Surrogate-model predictions for known or invented materials:

Calculations on Lu4Sb3Se (Cmmm, orthorhombic) with ML-r2SCAN+rVV10 yield an Im ε_inter at ħω = 3 eV of 11.1.